{"compound": "ZrAlBi3Ir", "space_group": "#11", "method": "ML-r2SCAN+rVV10", "modulus of rigidity (G) [GPa]": 19.1}
{"compound": "CsSnBi", "space_group": "#36", "method": "ML-DFT (r2SCAN)", "modulus of rigidity (G) [GPa]": 7.1}